Estimates for ideal, clean interfaces

Q: What does ML-predicted r2SCAN+rVV10 give for tantalum ditelluride (20-1) [C2/m] with a dysprosium(0001) [P6_3/mmc] overlayer?
A: The work of interfacial separation is 1.98 J m⁻².